Estimates from a network trained on simulations for possibly hypothetical materials.

| Formula | Functional | Remark | Static dielectric constant |
|---|---|---|---|
| glassy Hf0.85Al0.15O1.42N0.33 | ML-r2SCAN | a learned potential made the glass | 20 |
| glassy B6H46Si48 (ρ = 2.091 g/cm³) | ML-r2SCAN | a learned potential made the glass | 12 |
| glassy In18Ge9Si15S58 (at.%) | ML-r2SCAN | a learned potential made the glass | 12 |
| glassy P2O5-Nb2O5 (molar ratio 81:19) | ML-r2SCAN | a learned potential made the glass | 8 |
| glassy Al0.33Si0.31Y0.27Sr0.09O0.64N0.64 | ML-r2SCAN | a learned potential made the glass | 12 |
| glassy TiO2–SiO2–B2O3 (62.2 mol% TiO2, 26.7 mol% SiO2, 11.1 mol% B2O3) | ML-r2SCAN | a learned potential made the glass | 12 |
| amorphous N45Si44P11 oxide | ML-r2SCAN | a learned potential made the glass | 5.5 |
| amorphous Ge40Pb35Se25 | ML-r2SCAN | a learned potential made the glass | 30 |
| glassy Si60B15C18O7 (at.%, ρ = 2.292 g/cm³) | ML-r2SCAN | a learned potential made the glass | 16 |
| glassy ZnO–Ta2O5 (84.4 mol% ZnO, 15.6 mol% Ta2O5) | ML-r2SCAN | a learned potential made the glass | 16 |
| amorphous W76Si15B9 oxide | ML-r2SCAN | a learned potential made the glass | 9 |
| glassy Al0.39Sn0.33W0.18Si0.1O1.73N0.17 | ML-r2SCAN | a learned potential made the glass | 11 |
| glassy SiO2–ZrO2–Al2O3–La2O3 (45.7 mol% SiO2, 30.9 mol% ZrO2, 13.6 mol% Al2O3, 9.9 mol% La2O3) | ML-r2SCAN | a learned potential made the glass | 12 |
| glassy Al2O3–SiO2–BaO (32.5 mol% Al2O3, 39.7 mol% SiO2, 27.8 mol% BaO) | ML-r2SCAN | a learned potential made the glass | 8 |
| glassy HfO2–Al2O3–ZrO2 (63.5 mol% HfO2, 17.6 mol% Al2O3, 18.8 mol% ZrO2) | ML-r2SCAN | a learned potential made the glass | 17 |
| amorphous Ba77Ge19Ta4 oxide | ML-r2SCAN | a learned potential made the glass | 16 |